Machine-learning estimates, not calculations

Crystal  Functional  Remark  Result
P-3m1 Ta2C(0001) on P63/mmc V2AlC(0001)  ML-predicted r2SCAN+rVV10  -  work per unit area to separate the interface into two free surfaces 5.78 J/m²
CrB-type TaB (010) on a hexagonal Ti2InN (0001) substrate  ML-predicted r2SCAN+rVV10  -  work per unit area to separate the interface into two free surfaces 5.67 J/m²
fcc Au (100) on a tetragonal NbAs (103) substrate  ML-predicted r2SCAN+rVV10  -  work per unit area to separate the interface into two free surfaces 1.88 J/m²
Pm-3m MgPd(100) on I4/m Zr5Te4(110)  ML-predicted r2SCAN+rVV10  -  work per unit area to separate the interface into two free surfaces 1.93 J/m²
Pm-3m AuZn(100) on R-3m KLuS2(10-11)  ML-predicted r2SCAN+rVV10  this method failed a lab check: work of separation  work per unit area to separate the interface into two free surfaces 0.61 J/m²
cubic LaN (100) on a rhombohedral Al2O3 (11-23) substrate  ML-predicted r2SCAN+rVV10  -  work per unit area to separate the interface into two free surfaces 2.2 J/m²
Pm-3m TiIr3(111) on R-3m KLaTe2(0001)  ML-predicted r2SCAN+rVV10  this method failed a lab check: work of separation  work per unit area to separate the interface into two free surfaces 0.42 J/m²
rosiaite-type PbSb2O6 (11-20) on an orthorhombic SrCaSn (100) substrate  ML-predicted r2SCAN+rVV10  -  work per unit area to separate the interface into two free surfaces 2.32 J/m²
orthorhombic PtO2 (100) on a cubic LuNiSb (110) substrate  ML-predicted r2SCAN+rVV10  -  work per unit area to separate the interface into two free surfaces 4.14 J/m²
cubic Mo3Si (100) on a cubic PbSe (100) substrate  ML-predicted r2SCAN+rVV10  this method failed a lab check: work of separation  work per unit area to separate the interface into two free surfaces 2.03 J/m²
bcc Nb (110) on a rhombohedral LaCuO3 (10-14) substrate  ML-predicted r2SCAN+rVV10  -  work per unit area to separate the interface into two free surfaces 5.76 J/m²
P4/nmm TaMoN(001) on I4/mmm CaO2(001)  ML-predicted r2SCAN+rVV10  this method failed a lab check: work of separation  work per unit area to separate the interface into two free surfaces 0.96 J/m²
hexagonal Ru (10-10) on a chalcopyrite MgGeP2 (101) substrate  ML-predicted r2SCAN+rVV10  this method failed a lab check: work of separation  work per unit area to separate the interface into two free surfaces 2.94 J/m²
R-3m RbLaO2(10-14) on Pna21 ZnCl2(100)  ML-predicted r2SCAN+rVV10  -  work per unit area to separate the interface into two free surfaces 1.05 J/m²
Sb (0001) bonded to HfO2 (100) (polar orthorhombic hafnia structure)  ML-predicted r2SCAN+rVV10  this method failed a lab check: a work of adhesion's change between two substrates  reversible work per unit area to separate the interface into two free surfaces 0.36 J/m²
Hf (0001) bonded to ZnF2 (100) (rutile type)  ML-predicted r2SCAN+rVV10  this method has passed no lab check, and failed one on pairs that react  reversible work per unit area to separate the interface into two free surfaces 2.91 J/m²
cubic ScAl3 (111) on an orthorhombic BaAg2 (011) substrate  ML-predicted r2SCAN+rVV10  -  work per unit area to separate the interface into two free surfaces 1.46 J/m²
orthorhombic TiGe2 (001) on a fcc Ni (100) substrate  ML-predicted r2SCAN+rVV10  -  work per unit area to separate the interface into two free surfaces 4.39 J/m²
Sn (100) bonded to N-ended Ti3AlN (001) (antiperovskite type)  ML-predicted r2SCAN+rVV10  this method has passed no lab check, and failed one on pairs that react  reversible work per unit area to separate the interface into two free surfaces 2.01 J/m²
tetragonal Hf3Ge2 (100) on an orthorhombic Ni2Ge (100) substrate  ML-predicted r2SCAN+rVV10  -  work per unit area to separate the interface into two free surfaces 4.24 J/m²
Pm-3n Nb3Sn(110) on Pm-3m YAg(100)  ML-predicted r2SCAN+rVV10  -  work per unit area to separate the interface into two free surfaces 2.99 J/m²
fcc Al (111) on a tetragonal K2PdCl4 (001) substrate  ML-predicted r2SCAN+rVV10  this method failed a lab check: work of separation  work per unit area to separate the interface into two free surfaces 0.2 J/m²
hexagonal Pd2Si (11-21) on a hexagonal Zr (10-11) substrate  ML-predicted r2SCAN+rVV10  -  work per unit area to separate the interface into two free surfaces 3.8 J/m²
1T-PdTe2 (0001) on a trigonal MgAl2C2 (0001) substrate  ML-predicted r2SCAN+rVV10  this method failed a lab check: work of separation  work per unit area to separate the interface into two free surfaces 0.82 J/m²
hexagonal Be (0001) on a tetragonal SmSF (001) substrate  ML-predicted r2SCAN+rVV10  this method failed a lab check: work of separation  work per unit area to separate the interface into two free surfaces 1.12 J/m²
cubic ZrO2 (110) on a cubic CdS (110) substrate  ML-predicted r2SCAN+rVV10  -  work per unit area to separate the interface into two free surfaces 0.75 J/m²
tetragonal BiOF (001) on an orthorhombic BaI2 (100) substrate  ML-predicted r2SCAN+rVV10  -  work per unit area to separate the interface into two free surfaces 0.33 J/m²
TaN (10-10) (P-62m) on an orthorhombic PdSi (101) substrate  ML-predicted r2SCAN+rVV10  -  work per unit area to separate the interface into two free surfaces 3.07 J/m²
Fm-3m ScSb(100) on Fm-3m Rb2Te(110)  ML-predicted r2SCAN+rVV10  this method failed a lab check: work of separation  work per unit area to separate the interface into two free surfaces 0.4 J/m²
cubic CdTe (111)B on a trigonal TiS2 (0001) substrate  ML-predicted r2SCAN+rVV10  -  work per unit area to separate the interface into two free surfaces 0.4 J/m²
hexagonal NdGa2 (10-12) on a monoclinic Ga2O3 (100) substrate  ML-predicted r2SCAN+rVV10  this method failed a lab check: work of separation  work per unit area to separate the interface into two free surfaces 1.31 J/m²
AlB2-type YSi2 (11-20) on a hexagonal Ti (10-11) substrate  ML-predicted r2SCAN+rVV10  -  work per unit area to separate the interface into two free surfaces 3.08 J/m²